Machine-learning estimates, not calculations

wurtzite GaN (P63mc), F on N's site next to Nb on Ga's site
functional: ML-estimated HSE
binding energy (Fermi energy at mid-gap, isolated defects minus complex): -1.09 eV

monoclinic hafnium oxide, oxygen monovacancy complexed with substitutional tellurium on the oxygen site
functional: estimated HSE
binding energy ((Te<sub>O</sub>–V<sub>O</sub>)<sup>••••</sup> formed from Te<sub>O</sub><sup>••</sup> + V<sub>O</sub><sup>••</sup>, isolated defects minus complex): 0.86 eV

beta-gallium oxide, substitutional magnesium on the gallium site complexed with substitutional barium on the gallium site
functional: surrogate HSE
binding energy ((Ba<sub>Ga</sub>–Mg<sub>Ga</sub>)′ formed from Ba<sub>Ga</sub><sup>×</sup> + Mg<sub>Ga</sub>′, isolated defects minus complex): 0.32 eV

corundum (alumina), interstitial nickel complexed with substitutional sodium on the aluminum site
functional: estimated HSE
binding energy (Fermi energy at the conduction band edge, isolated defects minus complex): 0.21 eV